orthorhombic Ag₂PbO₂ (silver plumbite) in Cmce, orthorhombic was studied in ML-rev-vdW-DF2, where its E_form equals -0.6 eV atom⁻¹.
orthorhombic CaLaAgSe₃ in Cmcm, orthorhombic was studied in ML-r²SCAN+rVV10, where its E_form equals -1.7 eV atom⁻¹.
tetragonal Ta₃BeVGe in P4/mcc, tetragonal was studied in ML-r²SCAN, where its E_form equals -0.3 eV atom⁻¹.
Within ML-r²SCAN+rVV10, triclinic C₁₆H₁₆ClFO₂S in P-1, triclinic is found to have an E_form of -0.2 eV atom⁻¹.
MgAl4SnP6 in I-42d was studied in ML-r²SCAN, where its E_form equals -0.6 eV atom⁻¹.
Within ML-r²SCAN, Mn2Co3Al2 in I4/mmm is found to have an E_form of -0.3 eV atom⁻¹.
triclinic AgMg₂InSe₄ in P1, triclinic was studied in ML-r²SCAN, where its E_form equals -1.0 eV atom⁻¹.
monoclinic CoHSn₂Sb₃ in Cm, monoclinic was studied in ML-r²SCAN+rVV10, where its E_form equals 0.0 eV atom⁻¹.
Within ML-r²SCAN, La5ScZn6 in Cmmm is found to have an E_form of -0.3 eV atom⁻¹.
tetragonal Pd₄SeGa in P4/mbm, tetragonal was studied in ML-r²SCAN, where its E_form equals -0.4 eV atom⁻¹.
Within ML-r²SCAN, trigonal V₉ZnCr₄CuSO₈ in P3m1, trigonal is found to have an E_form of -1.5 eV atom⁻¹.
Within ML-r²SCAN, monoclinic Zr₃Zn₁₅Ag₈Au₄ in P2₁/c, monoclinic is found to have an E_form of -0.2 eV atom⁻¹.